Machine-learning estimates, not calculations

magnesium oxide (MgO), Cd$_\text{Mg}$-Co$_\text{i}$ pair / ML-predicted HSE06 hybrid DFT / pairing energy for neutral defects (positive = bound): 0.35 eV